Approximate values from a learned model for possibly hypothetical materials

Q: What does ML-r²SCAN give for intermetallic La2Ni3RuSn4 (space group P-4m2)?
A: The lowest bare plasma energy over all polarisations is 2.15 eV.

Q: What does ML-r²SCAN give for intermetallic Y3Pd4Zn2 (space group C2/m)?
A: The lowest bare plasma energy over all polarisations is 3.19 eV.

Task: estimate the ML-r²SCAN result for Ga6IrPt (space group I4/mmm).
Answer: lowest bare plasma energy over all polarisations 4.99 eV

Task: estimate the ML-r²SCAN result for AuAl2 (space group P3m1).
Answer: lowest bare plasma energy over all polarisations 4.85 eV

Q: What does ML-r²SCAN+rVV10 give for La20Si3Sb5Te7S3 (space group P2/m)?
A: The lowest bare plasma energy over all polarisations is 2.24 eV.

Task: estimate the ML-r²SCAN result for intermetallic ScPtSn3 (space group Pm-3m).
Answer: lowest bare plasma energy over all polarisations 2.96 eV

Task: estimate the ML-r²SCAN result for SrCu6Ga6 (space group Immm).
Answer: lowest bare plasma energy over all polarisations 4.84 eV

Q: What does ML-r²SCAN give for Sc2Ni3Ge5 (scandium nickel germanide) (space group Ibam)?
A: The lowest bare plasma energy over all polarisations is 2.69 eV.

Q: What does ML-r²SCAN give for Ca4Pt3Te (calcium platinum telluride) (space group Pmm2)?
A: The lowest bare plasma energy over all polarisations is 0.98 eV.

Task: estimate the ML-r²SCAN result for Mg2Ru2In (space group Cmmm).
Answer: lowest bare plasma energy over all polarisations 2.38 eV

Q: What does ML-r²SCAN give for Ca12GeTe6As4Au (space group P2_1/m)?
A: The lowest bare plasma energy over all polarisations is 0.58 eV.

Task: estimate the ML-r²SCAN result for intermetallic MgGa4In (space group C2/m).
Answer: lowest bare plasma energy over all polarisations 6.45 eV

Q: What does ML-r²SCAN give for intermetallic Ga2Pd10Pt5 (space group I4/mmm)?
A: The lowest bare plasma energy over all polarisations is 3.63 eV.

Task: estimate the ML-r²SCAN result for intermetallic WPd4Pt (space group Pmmm).
Answer: lowest bare plasma energy over all polarisations 3.58 eV

Q: What does ML-r²SCAN give for intermetallic PaCu2Sn2 (space group P-3m1)?
A: The lowest bare plasma energy over all polarisations is 2.38 eV.

Task: estimate the ML-r²SCAN result for intermetallic Y4Pt3Ag (space group R-3m).
Answer: lowest bare plasma energy over all polarisations 4.87 eV

Task: estimate the ML-r²SCAN result for In4Sc4Hf4P3N3 (space group P-3m1).
Answer: lowest bare plasma energy over all polarisations 1.28 eV

Task: estimate the ML-r²SCAN result for Sc2O2Te (space group P6_3/mmc).
Answer: lowest bare plasma energy over all polarisations 0.66 eV

Task: estimate the ML-r²SCAN result for Ba2NiPdIn4 (space group Amm2).
Answer: lowest bare plasma energy over all polarisations 3.21 eV

Q: What does ML-r²SCAN give for intermetallic Zr2Ti2Co2Ga5 (space group P2/m)?
A: The lowest bare plasma energy over all polarisations is 1.79 eV.

Task: estimate the ML-r²SCAN result for intermetallic BaGaSn (space group P-6m2).
Answer: lowest bare plasma energy over all polarisations 2.49 eV

Task: estimate the ML-r²SCAN result for Ta3MnZn2C (space group P4mm).
Answer: lowest bare plasma energy over all polarisations 1.68 eV

Q: What does ML-r²SCAN+rVV10 give for MgSb3Bi2 (space group I4_1/amd)?
A: The lowest bare plasma energy over all polarisations is 3.03 eV.

Task: estimate the ML-r²SCAN result for Y3Al (space group P3m1).
Answer: lowest bare plasma energy over all polarisations 1.51 eV

Task: estimate the ML-r²SCAN result for intermetallic Ir4RhAl5 (space group P4/mmm).
Answer: lowest bare plasma energy over all polarisations 4.03 eV

Q: What does ML-r²SCAN give for L21 InTiNi2?
A: The lowest bare plasma energy over all polarisations is 3.79 eV.

Task: estimate the ML-r²SCAN result for RhPdSn (space group P-1).
Answer: lowest bare plasma energy over all polarisations 3.36 eV

Task: estimate the ML-r²SCAN result for intermetallic BaSrZn (space group C2/m).
Answer: lowest bare plasma energy over all polarisations 2.38 eV

Q: What does ML-r²SCAN give for Cu5Cd3Zn3Zr3Mg10 (space group P2_1)?
A: The lowest bare plasma energy over all polarisations is 2.51 eV.

Task: estimate the ML-r²SCAN result for Ba3Cu4Ga2 (space group C2/m).
Answer: lowest bare plasma energy over all polarisations 1.77 eV

Q: What does ML-r²SCAN give for LaMg3Si (space group P21/m)?
A: The lowest bare plasma energy over all polarisations is 1.99 eV.

Q: What does ML-r²SCAN give for intermetallic Cu2IrPt2 (space group Immm)?
A: The lowest bare plasma energy over all polarisations is 3.53 eV.